Estimates, from a fitted model

If I recall correctly, Hg2.25Co0.75AsSe4I has an ML-estimated band gap of 2.06 electron volts.

KLi6B2O6F's ML-estimated volume per atom V₀ is 10.4 Å³ per atom.